Task: estimate the ML-r²SCAN+rVV10 with HSE06 band edges result for B on Ge's site in GeSe2 (space group P21/c) (remark: further charges may be stable).
Answer: transition level below conduction band (0/-1) 1.73 eV

Q: What does ML-r²SCAN+rVV10 with HSE06 band edges give for Se on W's site in WSe2 (space group R3m) (remark: further charges may be stable)?
A: The transition level below conduction band (0/-1) is 0.76 eV.

Task: estimate the ML-r²SCAN with HSE06 band edges result for interstitial O in (H3O)NaSO4 (space group Pna21) (remark: further charges may be stable).
Answer: transition level below conduction band (0/-1) 4.40 eV

Task: estimate the ML-HSE06 result for a sulfur monovacancy in tetragonal InAlS2 (space group I-42d, #122) (remark: further charges may be stable).
Answer: transition level below conduction band (0/-1) 0.44 eV

Task: estimate the ML-HSE06 result for substitutional palladium on the phosphorus site in triclinic PtSi3P2 (space group P1, #1) (remark: further charges may be stable).
Answer: transition level below conduction band (0/-1) 0.47 eV

Q: What does ML-HSE06 give for Cd on S's site in Cs3Cd2VS6 (space group C2/c) (remark: further charges may be stable)?
A: The transition level below conduction band (0/-1) is 0.31 eV.

Q: What does ML-HSE06 give for O on F's site in Rb3GaF6 (space group Pna21) (remark: further charges may be stable)?
A: The transition level below conduction band (0/-1) is 3.94 eV.

Q: What does ML-HSE06 give for an oxygen monovacancy in trigonal Hg3GeO2F6 (space group P-3m1, #164) (remark: further charges may be stable)?
A: The transition level below conduction band (0/-1) is 0.18 eV.

Task: estimate the ML-r²SCAN with HSE06 band edges result for substitutional antimony on the germanium site in trigonal GeO2 (space group P3121, #152) (remark: further charges may be stable).
Answer: transition level below conduction band (0/-1) 1.37 eV

Task: estimate the ML-HSE06 result for selenium on the molybdenum site in monoclinic Mo2SeS3 (space group Pm, #6) (remark: further charges may be stable).
Answer: transition level below conduction band (0/-1) 0.69 eV

Q: What does ML-r²SCAN with HSE06 band edges give for substitutional niobium on the thorium site in monoclinic Rb4ThMo4O16 (space group C2/c, #15) (remark: further charges may be stable)?
A: The transition level below conduction band (0/-1) is 0.78 eV.

Task: estimate the ML-HSE06 result for Ti on V's site in VO(PO4) (space group P4/n) (remark: further charges may be stable).
Answer: transition level below conduction band (0/-1) 2.11 eV

Task: estimate the ML-HSE06 result for substitutional vanadium on the beryllium site in tetragonal BeZnSi2As4 (space group I-4, #82) (remark: further charges may be stable).
Answer: transition level below conduction band (0/-1) 0.09 eV

Q: What does ML-r²SCAN+rVV10 with HSE06 band edges give for a bromine monovacancy in tetragonal Cs2PtBrCl5 (space group I4mm, #107) (remark: further charges may be stable)?
A: The transition level below conduction band (0/-1) is 0.47 eV.

Task: estimate the ML-r²SCAN with HSE06 band edges result for interstitial As in GaAs (space group P63mc) (remark: further charges may be stable).
Answer: transition level below conduction band (0/-1) 0.52 eV

Q: What does ML-r²SCAN with HSE06 band edges give for Si on N's site in Mg3N2 (space group Ia-3) (remark: further charges may be stable)?
A: The transition level below conduction band (0/-1) is 0.65 eV.

Q: What does ML-HSE06 give for substitutional boron on the nitrogen site in hexagonal GaN (space group P63mc, #186) (remark: further charges may be stable)?
A: The transition level below conduction band (0/-1) is 1.42 eV.

Task: estimate the ML-r²SCAN+rVV10 with HSE06 band edges result for Mg vacancy in K3Ba4Mg5Sb7 (space group P4/nmm) (remark: further charges may be stable).
Answer: transition level below conduction band (0/-1) 1.03 eV

Q: What does ML-r²SCAN with HSE06 band edges give for an oxygen monovacancy in tetragonal Sr2Ca3NiC6O18 (space group I41/a, #88) (remark: further charges may be stable)?
A: The transition level below conduction band (0/-1) is 0.77 eV.

Q: What does ML-r²SCAN with HSE06 band edges give for Te on F's site in BaTaF7 (space group Pa-3) (remark: further charges may be stable)?
A: The transition level below conduction band (0/-1) is 2.77 eV.

Q: What does ML-r²SCAN with HSE06 band edges give for substitutional lithium on the zinc site in tetragonal BaZnAsF (space group P4/nmm, #129) (remark: further charges may be stable)?
A: The transition level below conduction band (0/-1) is 1.03 eV.

Task: estimate the ML-HSE06 result for substitutional magnesium on the aluminum site in cubic In3AlSb4 (space group P-43m, #215) (remark: further charges may be stable).
Answer: transition level below conduction band (0/-1) 0.83 eV

Task: estimate the ML-r²SCAN+rVV10 with HSE06 band edges result for a sulfur monovacancy in monoclinic Zr6TeS17 (space group Pm, #6) (remark: further charges may be stable).
Answer: transition level below conduction band (0/-1) 0.24 eV

Task: estimate the ML-r²SCAN with HSE06 band edges result for a fluorine interstitial in monoclinic BaF2 (space group C2, #5) (remark: further charges may be stable).
Answer: transition level below conduction band (0/-1) 6.30 eV

Q: What does ML-r²SCAN with HSE06 band edges give for substitutional nitrogen on the sulfur site in orthorhombic AgZnS (space group Pnma, #62) (remark: further charges may be stable)?
A: The transition level below conduction band (0/-1) is 1.26 eV.

Q: What does ML-r²SCAN+rVV10 with HSE06 band edges give for Se on Cl's site in BeCl2 (space group Ibam) (remark: further charges may be stable)?
A: The transition level below conduction band (0/-1) is 4.04 eV.

Q: What does ML-DD-RSH-CAM give for substitutional chlorine on the oxygen site in monoclinic Zn2MoO4(SeO3) (space group P21, #4) (remark: further charges may be stable)?
A: The transition level below conduction band (0/-1) is 1.19 eV.

Q: What does ML-r²SCAN+rVV10 with HSE06 band edges give for Zr on La's site in LaPS4 (space group I41/acd) (remark: further charges may be stable)?
A: The transition level below conduction band (0/-1) is 0.71 eV.

Q: What does ML-HSE06 give for an oxygen interstitial in rhombohedral LiGaO2 (space group R-3m, #166) (remark: further charges may be stable)?
A: The transition level below conduction band (0/-1) is 1.93 eV.

Task: estimate the ML-r²SCAN with HSE06 band edges result for substitutional molybdenum on the antimony site in monoclinic SbAsO5 (space group C2/c, #15) (remark: further charges may be stable).
Answer: transition level below conduction band (0/-1) 0.03 eV

Q: What does ML-DD-RSH-CAM give for an arsenic interstitial in tetragonal RbMg4As3 (space group P4/mmm, #123) (remark: further charges may be stable)?
A: The transition level below conduction band (0/-1) is 0.90 eV.

Q: What does ML-r²SCAN with HSE06 band edges give for substitutional aluminum on the carbon site in monoclinic C5H3CoN8NaO2 (space group C2/c, #15) (remark: further charges may be stable)?
A: The transition level below conduction band (0/-1) is 1.65 eV.